Throughout this document, values are a machine-learned model's estimates of what the named functional would produce, not calculations or measurements. Some random noise has been added.

Going by ML-HSE06, the attachment energy (one extra neutral interstitial joining a neutral cluster, positive if bound) for the complex formed when interstitial Nb joins a single B4V defect in Si (Fd-3m) should be about 4.2 eV.
The value we adopt for the ML-HSE06 neutral-pair binding energy of a single Mn interstitial immediately neighbouring substitutional Sr in Si is about 2.7 eV.
Property: pair binding energy (energy of the isolated neutral defects minus that of the neutral pair); system: one vanadium atom in an interstitial position and Zr substituting for Si on neighbouring sites in Si; ML-HSE06 value: about 1.50 eV.
We report the ML-HSE06 stepwise interstitial binding energy for interstitial Fe held at a monovacancy with two Zn substituted in its first shell in Ge (Fd-3m) (remark: all defects neutral) as 2.1 eV.
The ML-HSE06 data give the defect-pair binding energy for O on the Ge sublattice as a nearest neighbour of a vacancy left by a missing Ge atom in SiGe (remark: all defects neutral) as 1.92 eV.
The entry for the 1NN complex of a single Y atom replacing Si with a single O interstitial in silicon records the ML-HSE06 neutral-pair binding energy as 1.44 eV.
The value we adopt for the ML-HSE06 pair stabilization energy (energy saved by combining two neutral defects into a neutral complex) of the 1NN complex of the Hf interstitial with interstitial Al in germanium is about 1.2 eV.
For silicon containing one Ni atom in an interstitial position attached to a complex of one vacancy and two S on adjoining lattice sites (remark: all defects neutral), we find the ML-HSE06 interstitial trapping energy to be 2.59 eV.
